Learned estimates of DFT results for possibly hypothetical materials (not calculations)

[ML-HSE] Pr3DyH4F8 (C2/c): electronic permittivity = 3.1
[ML-r²SCAN] ordered Li2MgSi0.5Sn0.5S4 (Pc, No. 7): electronic permittivity by r2SCAN = 4.1
[ML-r²SCAN] BaBr2PtF8 (P2/m, No. 10): electronic permittivity = 2.9
[ML-HSE] HfCd5Pd2O11 (P1, No. 1): electronic permittivity = 5.7